orthorhombic Ba2S8Te3TiZn7 (Cmc21), calculated at 300 K by ML-r²SCAN+rVV10 -> heat capacity weighted anharmonic linewidth percent of frequency 2.9
tetragonal Al4AsSb3 (I-42m) by ML-DFT (r2SCAN) -> volume 28 Å³/atom
hexagonal GaInO3 (P63/mmc) by ML-DFT (r2SCAN) -> mean phonon frequency 359 cm-1
Ba2Fe7As24 (R-3) by ML-DFT (LDA) -> Young's modulus 196 GPa
interface of GaAsSb (Sb fraction 0.375) with AlAs, strained to GaAs (001) by ML-HSE06 with spin–orbit coupling -> estimated first layer's gap 0.9 eV
Fm-3m LiH(100) on P213 RuSi(100) by ML-r²SCAN+rVV10 -> interface dipole -1.6 eV
CsNpSb2Se6 (P21/c) by ML-r²SCAN+rVV10 shifted to the HSE06 gap -> birefringence at long wavelengths 0.5
monoclinic Os2Pd3Sc4 (C2/m) by ML-DFT (r2SCAN) -> interband ε2 (0.75 eV) 51
monoclinic H6S2SeTh3 (P21/c) by ML-DFT (r2SCAN) -> strongest infrared line 739 cm-1
monoclinic Ni2Rh3Si (Pm) by ML-DFT (r2SCAN) -> interband ε2 (1.25 eV) 46
CsRbCrO4 (P21/m) by ML-r²SCAN with spin–orbit coupling -> conduction spin splitting 0 meV
orthorhombic barium manganese fluoride (BaMnF4) (Cmcm) by ML-r²SCAN+U shifted to the HSE06 gap -> efficiency of an ideal solar cell 0.5 μm thick by direct absorption 0 %